Values estimated by a neural network for known or invented materials (not simulated directly):

Ta5B6 on ZnO(000-1) / ML-r2SCAN with HSE06 band edges (remark: this method failed a lab check) / n-type barrier height: 0.07 eV
Mg₂Au contact on 6H-SiC(0001) / ML-r2SCAN with HSE06 band edges (remark: this method failed a lab check) / n-type barrier height: 1.06 eV